Properties predicted by machine learning for possibly hypothetical materials (not first-principles results).

| Formula | Space group | Method | ω_p,min [eV] |
|---|---|---|---|
| TaPdAu4 | C2/m | ML-r²SCAN | 3.54 |
| Co2Ni3Ge4Pt2Se2 | P-4m2 | ML-r²SCAN | 1.66 |